Machine-learning estimates, not calculations

## bixbyite Sc2O3, B_Sc-Cl_O complex
surrogate HSE06 results
remark: shallow levels aren't counted
+1/0 level, VBM-referenced: 4.92 eV

## zircon (ZrSiO4), complex of cadmium at a zirconium site and rhenium substituting for zirconium
surrogate HSE06 results
remark: shallow levels aren't counted
-3/-4 thermodynamic level (from VBM): 6.44 eV

## wurtzite GaN, F_N-N_i complex
estimated HSE06 results
remark: shallow levels aren't counted
thermodynamic +1/-1 level above the valence band: 3.08 eV

## beta-Si3N4, Zr_Si substitutional defect paired with the Na_i defect at nearest-neighbour distance
ML-estimated HSE06 results
remark: shallow levels aren't counted
transition level above valence band (-1/-3): 5.7 eV

## monoclinic HfO2, one Cu atom in an interstitial position directly beside one Mn atom in an interstitial position
ML-predicted HSE06 results
remark: shallow levels aren't counted
(+3/+2) level measured from the valence band maximum: 2.44 eV

## diamond cubic Si [Fd-3m], F atom at an interstitial site beside a Pd_Si substitution
estimated HSE06 results
remark: shallow levels aren't counted
transition level above valence band (0/-1): 0.87 eV

## β-SiC, Al_Si-Au_Si complex
ML-estimated HSE06 results
remark: shallow levels aren't counted
(0/-1) level measured from the valence band maximum: 0.59 eV

## Hf0.5Zr0.5O2 in hafnia's polar orthorhombic form, with Hf and Zr in alternate (001) planes, Lu occupying one Hf site immediately neighbouring Mg on the Hf sublattice
ML-HSE06 results
remark: shallow levels aren't counted
(0/-1) level measured from the valence band maximum: 0.98 eV

## bulk 2H-MoS2, Mg on the Mo sublattice next to P occupying one S site
ML-HSE06 results
remark: shallow levels aren't counted
transition level above valence band (0/-1): 0.23 eV

## alpha-Al2O3 [R-3c], Ba-on-Al substitution adjacent to Cl on the O sublattice
ML-HSE06 results
remark: shallow levels aren't counted
ε(+2/+1) above the valence band maximum: 0.85 eV

## monoclinic ZrO2 [P21/c], In on the Zr sublattice as a nearest neighbour of the Mo_Zr substitutional defect
estimated HSE06 results
remark: shallow levels aren't counted
transition level for +2/+1 relative to the VBM: 0.24 eV

## wurtzite AlN, Na_Al-V_Al pair
ML-predicted HSE06 results
remark: shallow levels aren't counted
transition level above valence band (+1/0): 1.22 eV

## quartz-type GeO2, complex of the Lu_Ge substitutional defect and Cl occupying one O site at nearest-neighbour separation
ML-estimated HSE06 results
remark: shallow levels aren't counted
+1/0 level relative to the VBM: 1.29 eV

## hexagonal La2O3 [P-3m1], Ba_La-H_i pair
ML-HSE06 results
remark: shallow levels aren't counted
+1/0 level, VBM-referenced: 0.62 eV

## rhombohedral LaAlO3, complex of lanthanum replacing an aluminum atom and a Ta_Al substitution
ML-HSE06 results
remark: shallow levels aren't counted
0/-1 thermodynamic level (from VBM): 5.28 eV

## tetragonal SrTiO3, nearest-neighbour configuration of an interstitial Sr atom and a single Co interstitial
ML-predicted HSE06 results
remark: shallow levels aren't counted
transition level above valence band (+4/+3): 1.92 eV

## germanium, Co_i interstitial paired with a cobalt atom at an interstitial site
ML-estimated HSE06 results
remark: shallow levels aren't counted
thermodynamic charge transition level (+2/0) from the valence band: 0.66 eV

## alpha-quartz SiO2, Ba on Si's site next to interstitial O
estimated HSE06 results
remark: shallow levels aren't counted
transition level above valence band (+1/0): 1.4 eV

## β-Ga2O3, N interstitial in the first coordination shell of F substituting for O
ML-predicted HSE06 results
remark: shallow levels aren't counted
transition level above valence band (+2/+1): 1.87 eV

## cubic GaAs, complex of barium on the gallium site and a zinc atom occupying a gallium site
surrogate HSE06 results
remark: shallow levels aren't counted
0/-1 ionization level above the VBM: 0.46 eV

## zinc-blende ZnS [F-43m], Ag_Zn-Mo_Zn complex
ML-HSE06 results
remark: shallow levels aren't counted
location of ε(0/-1) above the valence band edge: 2.26 eV

## bixbyite In2O3 [Ia-3], Be substituting for In paired with substitutional Ge on the In sublattice
ML-HSE06 results
remark: shallow levels aren't counted
ε(+1/0) referenced to the valence band edge: 0.96 eV

## wurtzite ZnO, complex of Sn replacing a Zn atom and Ta replacing a Zn atom
surrogate HSE06 results
remark: shallow levels aren't counted
transition level for +5/+3 relative to the VBM: 1.17 eV

## bulk 2H-WS2, Sn at a W site beside a Nb atom occupying a W site
ML-HSE06 results
remark: shallow levels aren't counted
(-2/-3) level measured from the valence band maximum: 1.07 eV

## anatase (TiO2), Mg on Ti's site next to P on Ti's site
ML-HSE06 results
remark: shallow levels aren't counted
+1/-1 level relative to the VBM: 1.2 eV

## hafnon, HfSiO4, Re on Hf's site next to interstitial F
ML-estimated HSE06 results
remark: shallow levels aren't counted
thermodynamic charge transition level (-3/-4) from the valence band: 6.78 eV

## 2H-WSe2 [P63/mmc], Fe on W's site next to P on Se's site
ML-predicted HSE06 results
remark: shallow levels aren't counted
ε(0/-1) − E_V: 0.32 eV

## Si2N2O [Cmc21], nearest-neighbour pair of an extra Mn atom between lattice sites and one Y atom in place of a host Si atom
estimated HSE06 results
remark: shallow levels aren't counted
location of ε(0/-1) above the valence band edge: 4.71 eV

## fluorite CaF2, Nb-on-Ca substitution paired with a single Y atom replacing Ca at nearest-neighbour distance
ML-HSE06 results
remark: shallow levels aren't counted
transition level for -1/-2 relative to the VBM: 9.09 eV

## zinc-blende ZnSe [F-43m], Ge_Zn-Zr_Zn pair
ML-estimated HSE06 results
remark: shallow levels aren't counted
+2/+1 charge-state transition energy above the VBM: 1.84 eV

## CuAu-I ordered InGaAs2 [P-4m2], S on As's site next to interstitial vanadium (V, which isn't a vacancy), an ordered alloy
ML-predicted hybrid DFT (HSE06) results
remark: shallow levels aren't counted
(2+/0) defect level above the top of the valence band: 0.47 eV

## hexagonal BN, Ba on B's site next to Ge on B's site
ML-predicted HSE06 results
remark: shallow levels aren't counted
E(+2/+1) − E_VBM: 0.83 eV